Estimates, from a fitted model

compound | ML-estimated Debye temperature Θ_D [kelvin]
YbPd₂Sn₀.₉₅Ge₀.₀₅: 188
Y₀.₉₇Er₀.₀₃Sn₃: 191
BaScAg2: 169
PbPd₂Pt: 232
Zn₂Ge: 321
Cd0.75Mn0.25Se: 182
ZrAs₂Pd₂: 243
Nb₀.₂₃Zr₀.₇₇: 185
YZn2IrO6 [P21/c]: 413
HfSbRu: 251
RhO₂.₂Cl₀.₈: 319
YSiPt: 303
LaNi₄Ag: 315
TiPtP [F4̄3m, No. 216]: 322
CsSrCrAs₂: 184
Ca₃Bi₈Pt₄: 146